# Approximate values from a learned model for real and hypothetical materials (not calculations)

We ran ML-HSE06 with spin–orbit coupling on InSb/GaAs0.1875Sb0.8125 on GaAs(110) (remark: this method failed a lab check) and found that its hole barrier from the first layer into the second is 0.53 eV. When amorphous Sn₂₉Si₄₇Te₂₄ (at.%) is calculated with ML-r²SCAN (remark: a learned potential made the glass), the static dielectric constant is 22.7. We ran ML-r²SCAN+rVV10 on silver indium fluoride (Ag₃InF₆) (No. 163) and found that its predicted band gap is 1.14 eV. When amorphous SiO₂–TiO₂–SrO (58 mol% SiO₂, 23 mol% TiO₂, 19 mol% SrO) is calculated with ML-r²SCAN (remark: a learned potential made the glass), the predicted gap with tail states is 3.33 eV.